ML estimates for real and hypothetical materials (not calculations).

At the ML-r2SCAN level, the K$_{2}$Sb$_{4}$Mo$_{2}$O$_{17}$(10-12) surface (space group P-3m1, trigonal) shows an E$_{vac}$ − E$_{VBM}$ of 6.79 eV.

At the ML-r2SCAN level, cadmium in copper at 900 K shows a segregation free energy at grain boundaries (ΔF$_{seg}$) of -0.49 eV.

According to ML-r2SCAN, the (Ru_Ag + Ag_Ru) defect complex in Ru$_{3}$Ag (space group Pmmn, orthorhombic) (charge: 0) has a formation energy of a pair of neighbouring anti-site defects of 0.37 eV.

According to ML-r2SCAN+rVV10 with HSE06 band edges, Hf$_{2}$Si(001) [I4/mcm] on GaAs(111)B [F-43m] (remark: this method failed a lab check) has an n-type barrier height of 0.89 eV.